## ScYNa2Te4 (space group P2/m, no. 10)
ML-r²SCAN + spin-orbit coupling results
valence spin splitting coefficient α: 0.0000 eV Å